All values below are estimates from a machine-learned model of what the named method would give, not calculations or measurements. Some random noise has been added.

For Cu(001) on TaSi$_{2}$(0001) with 10.2 atoms/nm² of manganese between them (remark: not checked against measurements), the impurity-modified work of separation at the surrogate DFT-r2SCAN level of theory is about 3.74 J m⁻².
Method: surrogate DFT-r2SCAN; property: separation energy per unit area (after relaxation, impurity kept on the side that minimizes the energy); structure: YAlO$_{3}$(100) coated with Ta(110), with 13.1 hydrogen atoms per square nanometre at the boundary (remark: not checked against measurements); value: 1.1 J m⁻².
The value we adopt for the surrogate DFT-r2SCAN interfacial work of separation of an interface holding chlorine impurities at 1.3e15 cm⁻² between Ru(0001) and Ni$_{2}$B(101) (remark: not checked against measurements) is about 1.53 J m⁻².
Q: What is the surrogate r2SCAN+rVV10 relaxed interfacial work of separation for CoAl(110) on Al-terminated AlB$_{2}$(0001) with 11.7 carbon atoms per square nanometre trapped beneath the film (remark: this method has passed no lab check, and failed one on pairs that react)? A: about 2.2 J m⁻².
According to surrogate DFT-r2SCAN, the relaxed interfacial work of separation for a film of W(110) on Ta-terminated tungsten carbide-type TaN(0001) with carbon at 8.3 atoms per nm² at the interface (remark: not checked against measurements) equals 6.57 J m⁻².
Within the surrogate DFT-r2SCAN approximation, the work of separation (relaxed separated slabs minus the joined interface, per unit area, with the impurity on its preferred side) for the Cr(110)/TaC(110) interface after the addition of 2.4e14 oxygen atoms per square centimetre (remark: not checked against measurements) takes the value 4.38 J m⁻².
For the relaxed work of separation (impurity left on the energetically preferred surface) of the La(111)/PdSi(011) junction incorporating oxygen at a dose of 1.1e15 cm^-2 (remark: not checked against measurements), surrogate DFT-r2SCAN yields 1.77 J m⁻².
For an interface holding 0.55 ML of chromium between In(101) and ZrSi$_{2}$(001) (remark: this method has passed no lab check, and failed one on pairs that react), the surrogate r2SCAN+rVV10 interfacial work of separation is 1.9 J m⁻².
Surrogate DFT-r2SCAN puts the relaxed separation work (lower of the values for leaving the impurity on the film or on the substrate) for the In(101)/Ni$_{2}$Si(210) interface with a sheet density of 8.1e14 aluminum atoms per cm² (remark: not checked against measurements) at about 1.3 J m⁻².
With the surrogate r2SCAN+rVV10 functional, the work of adhesion (energy per area to part the interface into relaxed surfaces, leaving the impurity where the energy is lower) for the Os(0001)/Nb$_{2}$O$_{5}$(111) interface after the addition of boron at a coverage of 1/4 ML (remark: this method failed a lab check: a work of adhesion's change between two substrates) works out to 1.84 J m⁻².
The relaxed adhesion energy (work per area to split the interface, minimized over which surface keeps the impurity) for the Bi(0001)/NbO(110) junction incorporating boron at 8.5 atoms per nm² (remark: not checked against measurements), according to surrogate DFT-r2SCAN, is 0.88 J m⁻².
The value we adopt for the surrogate DFT-r2SCAN relaxed interfacial work of separation of Pd(001) bonded to polar orthorhombic hafnia-type ZrO$_{2}$(110) with 3/4 ML of fluorine in between (remark: not checked against measurements) is 1.75 J m⁻².
For Sb(0001)/Hf-terminated HfB$_{2}$(0001) with 1.29 ML of hydrogen between film and substrate (remark: this method has passed no lab check, and failed one on pairs that react), surrogate r2SCAN+rVV10 gives the relaxed separation work as 0.9 J m⁻².
Estimated work of adhesion (energy per area to part the interface into relaxed surfaces, leaving the impurity where the energy is lower) for the Be(0001)/MgF$_{2}$(101) stack with a sheet density of 9.8e14 oxygen atoms per cm² between the layers (remark: not checked against measurements) (surrogate DFT-r2SCAN): 0.63 J m⁻².
For the interface between Ag(001) and HfSi(111) containing chlorine at an areal density of 8.3 nm^-2 (remark: this method has passed no lab check, and failed one on pairs that react), surrogate r2SCAN+rVV10 gives the relaxed separation work (lower of the values for leaving the impurity on the film or on the substrate) as 0.7 J m⁻².
With surrogate r2SCAN+rVV10, the relaxed film-substrate work of separation for an interface holding fluorine at 0.50 monolayer coverage between Mo(110) and TaN-terminated Ta$_{2}$N(11-21) (remark: this method has passed no lab check, and failed one on pairs that react) is 1.3 J m⁻².
At the surrogate r2SCAN+rVV10 level, the relaxed separation work for TiN(001) on Ta$_{2}$C(01-11) with 5.7e14 carbon atoms per square centimetre between them (remark: this method has passed no lab check, and failed one on pairs that react) is 1.86 J m⁻².
Surrogate r2SCAN+rVV10 relaxed work of separation (impurity left on the energetically preferred surface) for Ag(111) on baddeleyite-type HfO$_{2}$(001) with 12.0 oxygen atoms per square nanometre trapped beneath the film (remark: this method failed a lab check: a work of adhesion's change between two substrates): about 1.3 J m⁻².
